## a-AlHfOxNy (Al:Hf = 74:26, O:N = 40:60)
ML-r2SCAN meta-GGA results
remark: a learned potential made the glass
static dielectric constant: 13.5